Learned estimates of DFT results for possibly hypothetical materials (not calculations):

According to ML-r2SCAN, Hf2Mo3Al4 (Fmmm) has an ωp of 3.41 eV. According to ML-r2SCAN, TaMoBaC (P-6m2) has an ωp of 3.91 eV. At the ML-r2SCAN level, La6MgRu2 (C2/m) shows an ωp of 2.55 eV. According to ML-r2SCAN, Ag4HfBi (F-43m) has an ωp of 3.84 eV.